ThGeTe in Imm2 was studied in ML-r²SCAN, where its estimated energy band gap equals 0.00 eV. glassy As13Se87 (at.%) was studied in ML-r²SCAN+D3 (remark: a learned potential made the glass), where its formation energy per atom equals 0.06 eV per atom. The (110) surface of MnK2I4 in I-42m was studied in ML-r²SCAN+U+rVV10, where its specific surface energy equals 0.19 J/m^2. the (211) O1 Pt2 Y1 surface in No. 123 was studied in ML-r²SCAN, where its work function φ equals 3.98 eV. the SiO2(001) (α-cristobalite structure)/Ru(0001) interface was studied in ML-r²SCAN+rVV10 with HSE06 band edges, where its n-type Schottky barrier height equals 3.56 eV. MoSe2 monolayer with an amorphous Ti0.9P0.1O2.05 overlayer was studied in ML-r²SCAN with hybrid band edges (remark: a learned potential made the glass; this method failed a lab check), where its electron barrier height equals 0.06 eV. Within ML-r²SCAN, Nb4 Ni3 O12 Th1 in No. 6 is found to have a modulus of rigidity (G) of 77 GPa. NaMgSb in F-43m was studied in ML-HSE06 with spin-orbit coupling, where its estimated energy band gap equals 1.42 eV. Si(110) contacted by TiN, with interfacial Sb was studied in ML-r²SCAN with HSE06 band edges (remark: this method failed a lab check), where its n-type Schottky barrier height equals 0.30 eV. Within ML-r²SCAN+rVV10 with HSE06 band edges, the YF3(010) (β-YF3 structure)/Nb(110) interface is found to have an n-type Schottky barrier height of 3.25 eV. Within ML-r²SCAN+rVV10, Br2 Cl9 Cs6 K1 Pb2 in No. 55 is found to have a conduction-band effective mass of 1.02 mₑ. the (10-10) Cl1 H3 Sr2 surface in No. 164 (from the bulk band edges) was studied in ML-r²SCAN, where its E_vac − E_VBM equals 4.11 eV. Within an ML model of the study of adsorption in HSE06 (starting from r²SCAN+rVV10's structures), the (110) Rb1 S2 Sb1 surface in No. 2 is found to have a HSE06 adsorption energy of H of 0.85 eV. Within ML-r²SCAN, Ge1 Ir1 Y2 in No. 11 is found to have an estimated energy band gap of 0.00 eV. glassy Al2O3–TiO2–SiO2 (55 mol% Al2O3, 24.8 mol% TiO2, 20.2 mol% SiO2) was studied in ML-r²SCAN with HSE06's shift (remark: a learned potential made the glass; this method failed a lab check), where its estimated E_Tauc equals 4.38 eV. Within ML-r²SCAN, B1 Ga1 Mg1 S4 in No. 9 is found to have a bulk modulus K of 39.4 GPa. Substitutional selenium on the antimony site (SeSb) in Cu3 Sb4 Y3 in No. 220 was studied in ML-r²SCAN with HSE06 band edges (remark: further charges may be stable), where its donor level (1+/0) above Ev equals 0.63 eV. the (021) Br13 F1 Nb6 surface in No. 20 was studied in ML-r²SCAN+rVV10, where its specific surface energy equals 0.20 J/m^2. Within ML-r²SCAN, a neutral Sb vacancy in Yb2AlSbO6 in P42/nmc (Sb-rich) is found to have an energy of formation of 0.55 eV. Within ML-r²SCAN, SrCrO3 in P4/mmm (remark: without LO-TO splitting) is found to have a highest phonon wavenumber at q = 0 (without LO–TO splitting) of 657 cm^-1. Within ML-r²SCAN, the (10-4) I2 Ni1 O6 surface in No. 14 is found to have a specific surface energy of 0.49 J/m^2. Within ML-HSE06 on a learned potential's paths, interstitial mercury diffusion in Hg1 S1 in No. 186 (ion charge: 2, path: the easiest) is found to have an Em of 0.25 eV. Within ML-r²SCAN+rVV10, glassy GeO2–P2O5–SiO2–Nb2O5 (55.1 mol% GeO2, 13.2 mol% P2O5, 25.1 mol% SiO2, 6.6 mol% Nb2O5) (remark: a learned potential made the glass) is found to have a formation energy per atom of -2.23 eV per atom. A neutral nickel vacancy (VNi) in Ni1 Zr1 in No. 62 (nickel chemical potential at its upper limit) was studied in ML-r²SCAN, where its energy of formation equals 1.84 eV.